Properties predicted by machine learning for possibly hypothetical materials (not simulated directly):

ML-HSE06 with spin–orbit coupling run on In0.625Al0.1875Ga0.1875As/In0.3125Al0.6875As0.5625Sb0.4375 interface, strained to InP (001) (remark: this method failed a lab check) finished: barrier height for holes going from In0.625Al0.1875Ga0.1875As to In0.3125Al0.6875As0.5625Sb0.4375 = -0.27 eV
ML-HSE06 with spin–orbit coupling run on Zn0.3125Mg0.6875S0.875Se0.125/Zn0.1875Mg0.8125S0.3125Se0.4375Te0.25 interface, strained to MgS0.875Se0.125 (001) (remark: this method failed a lab check) finished: barrier height for holes going from Zn0.3125Mg0.6875S0.875Se0.125 to Zn0.1875Mg0.8125S0.3125Se0.4375Te0.25 = -1.08 eV
ML-HSE06 with spin–orbit coupling run on InAs0.6875P0.3125/Hg0.25Mg0.75S on GaSb(001) (remark: this method failed a lab check) finished: barrier height for holes going from InAs0.6875P0.3125 to Hg0.25Mg0.75S = 1.25 eV
ML-HSE06 with spin–orbit coupling run on InAs0.625P0.375/InAs0.0625P0.9375 on GaAs(110) (remark: this method failed a lab check) finished: barrier height for holes going from InAs0.625P0.375 to InAs0.0625P0.9375 = 0.38 eV
ML-HSE06 with spin–orbit coupling run on In0.9375Al0.0625As0.5625P0.4375/AlAs0.625Sb0.375 interface, strained to GaAs (001) (remark: this method failed a lab check) finished: barrier height for holes going from In0.9375Al0.0625As0.5625P0.4375 to AlAs0.625Sb0.375 = -0.11 eV
ML-HSE06 with spin–orbit coupling run on In0.1875Ga0.8125As0.75Sb0.25/Zn0.25Mg0.75S interface, strained to AlAs0.375Sb0.625 (001) (remark: this method failed a lab check) finished: barrier height for holes going from In0.1875Ga0.8125As0.75Sb0.25 to Zn0.25Mg0.75S = 2.14 eV
ML-HSE06 with spin–orbit coupling run on GaAs0.4375P0.5625/Al0.6875Ga0.3125As0.125P0.875 interface, strained to GaAs (001) (remark: this method failed a lab check) finished: barrier height for holes going from GaAs0.4375P0.5625 to Al0.6875Ga0.3125As0.125P0.875 = 0.50 eV
ML-HSE06 with spin–orbit coupling run on Hg0.375Zn0.625S0.625O0.375/Al0.1875Ga0.8125P on In0.125Al0.875P(001) (remark: this method failed a lab check) finished: barrier height for holes going from Hg0.375Zn0.625S0.625O0.375 to Al0.1875Ga0.8125P = -0.26 eV
ML-HSE06 with spin–orbit coupling run on Al0.5Ga0.5As0.25P0.75/In0.375Al0.625P on GaAs(001) (remark: this method failed a lab check) finished: barrier height for holes going from Al0.5Ga0.5As0.25P0.75 to In0.375Al0.625P = 0.30 eV
ML-HSE06 with spin–orbit coupling run on In0.3125Ga0.6875As0.75Sb0.25/In0.6875Ga0.3125P interface, strained to InAs (001) (remark: this method failed a lab check) finished: barrier height for holes going from In0.3125Ga0.6875As0.75Sb0.25 to In0.6875Ga0.3125P = 0.46 eV
ML-HSE06 with spin–orbit coupling run on Si0.59375Ge0.40625/In0.0625Al0.25Ga0.6875As0.75P0.25 on Ge(110) (remark: this method failed a lab check) finished: barrier height for holes going from Si0.59375Ge0.40625 to In0.0625Al0.25Ga0.6875As0.75P0.25 = 0.41 eV
ML-HSE06 with spin–orbit coupling run on In0.625Ga0.375As0.75P0.25/Al0.25Ga0.75As0.5Sb0.5 interface, strained to InP (001) (remark: this method failed a lab check) finished: barrier height for holes going from In0.625Ga0.375As0.75P0.25 to Al0.25Ga0.75As0.5Sb0.5 = -0.35 eV
ML-HSE06 with spin–orbit coupling run on In0.0625Al0.9375N/In0.125Al0.4375Ga0.4375N interface, strained to GaN (0001) (remark: this method failed a lab check) finished: barrier height for holes going from In0.0625Al0.9375N to In0.125Al0.4375Ga0.4375N = -0.40 eV
ML-HSE06 with spin–orbit coupling run on Hg0.125Zn0.875Te/Al0.5625Ga0.4375P0.3125Sb0.6875 interface, strained to GaSb (110) (remark: this method failed a lab check) finished: barrier height for holes going from Hg0.125Zn0.875Te to Al0.5625Ga0.4375P0.3125Sb0.6875 = -0.32 eV
ML-HSE06 with spin–orbit coupling run on Zn0.3125Cd0.6875S/Al0.8125Ga0.1875As0.6875Sb0.3125 interface, strained to GaAs (001) (remark: this method failed a lab check) finished: barrier height for holes going from Zn0.3125Cd0.6875S to Al0.8125Ga0.1875As0.6875Sb0.3125 = -1.68 eV
ML-HSE06 with spin–orbit coupling run on InAs0.8125Sb0.1875/Hg0.625Mg0.375Se interface, strained to GaSb (001) (remark: this method failed a lab check) finished: barrier height for holes going from InAs0.8125Sb0.1875 to Hg0.625Mg0.375Se = 0.77 eV
ML-HSE06 with spin–orbit coupling run on Hg0.125Mg0.875S/Si0.5Ge0.5 interface, strained to Ge (110) (remark: this method failed a lab check) finished: barrier height for holes going from Hg0.125Mg0.875S to Si0.5Ge0.5 = -2.23 eV
ML-HSE06 with spin–orbit coupling run on In0.625Ga0.375As/In0.875Ga0.125As0.375P0.625 interface, strained to InAs (110) (remark: this method failed a lab check) finished: barrier height for holes going from In0.625Ga0.375As to In0.875Ga0.125As0.375P0.625 = 0.21 eV
ML-HSE06 with spin–orbit coupling run on Ga0.8125Ge0.15625Sn0.03125/Ge0.96875Sn0.03125 interface, strained to Si0.09375Ge0.90625 (001) (remark: this method failed a lab check) finished: barrier height for holes going from Ga0.8125Ge0.15625Sn0.03125 to Ge0.96875Sn0.03125 = -0.18 eV
ML-HSE06 with spin–orbit coupling run on In0.625Ga0.375Sb/In0.875Al0.125P interface, strained to InAs0.5625P0.4375 (001) (remark: this method failed a lab check) finished: barrier height for holes going from In0.625Ga0.375Sb to In0.875Al0.125P = 1.27 eV
ML-HSE06 with spin–orbit coupling run on Hg0.125Zn0.875S0.3125Se0.6875/AlAs0.875P0.125 interface, strained to GaAs (001) (remark: this method failed a lab check) finished: barrier height for holes going from Hg0.125Zn0.875S0.3125Se0.6875 to AlAs0.875P0.125 = -0.39 eV
ML-HSE06 with spin–orbit coupling run on AlAs0.9375P0.0625/Al0.1875Ga0.8125As interface, strained to Si (001) (remark: this method failed a lab check) finished: barrier height for holes going from AlAs0.9375P0.0625 to Al0.1875Ga0.8125As = -0.51 eV
ML-HSE06 with spin–orbit coupling run on Hg0.125Cd0.875S/GaAs0.25Sb0.75 on InP(001) (remark: this method failed a lab check) finished: barrier height for holes going from Hg0.125Cd0.875S to GaAs0.25Sb0.75 = -1.82 eV
ML-HSE06 with spin–orbit coupling run on Al0.125Ga0.875Sb/GaAs0.0625P0.9375 interface, strained to InSb (001) (remark: this method failed a lab check) finished: barrier height for holes going from Al0.125Ga0.875Sb to GaAs0.0625P0.9375 = 0.17 eV